Approximate values: calculated results with some random noise added.

For Ga for Si in plane 3 (site 1, with 4 Si as neighbours) at a contact of amorphous Co0.50Si0.50 on Si, sample 3, approximate r2SCAN (Ansatz, unrelaxed, k points: 4) gives the segregation energy with respect to a bulk site as about -0.5 eV.
The table lists the approximate r2SCAN+rVV10 with HSE06 band edges n-type barrier height for a film of Ag(001) on SrMoO₄(001) as 0.76 eV.
Within the approximate r2SCAN with HSE06 band edges approximation, the n-type barrier height for the Ca₃Au/Si(111) interface (remark: this method failed its lab check) takes the value about 0.4 eV.
If you need the p-type barrier height for Er3Si5 on Si(111), with segregated Zr (remark: this method failed its lab check; 4f levels left out), approximate r2SCAN with HSE06 band edges gives about 0.7 eV.
Within approximate r²SCAN, the (0 1 0) in-plane migration barrier (upper bound) for interstitial C (Cᵢ) diffusion in ordered ferroelectric ZrHfO₄ (Pc, net charge +4) comes to about 2.1 eV.
The entry for Sn in place of Al or Ga at the interface of Al0.25Ga0.75N on GaN(0001) (2.85×10¹⁴ per cm²) records the approximate r²SCAN impurity segregation energy (interface minus bulk GaN) as about 0.05 eV.
Q: What is the approximate PBE0 transition level ε(+1/+2) measured from the VBM for S on N's site next to Si on B's site in BN (F-43m)? A: about 4.7 eV.
As for a substitutional B impurity (Al or Ga site) at the Al₀.₂₅Ga₀.₇₅N/GaN(0001) interface (0.71×10¹⁴ cm⁻²), the impurity segregation energy (interface minus bulk GaN) with approximate r²SCAN comes out at about 0.0 eV.
Based on approximate r2SCAN+rVV10, the Wad (unrelaxed) for a NbC(100) contact to ML MoSSe (S side down) is estimated at about 0.8 J m-2.
Q: What is the approximate r2SCAN+rVV10 work of separation for the P₂O₅(100)/ZnSe(110) interface? A: about 0.2 J m-2.
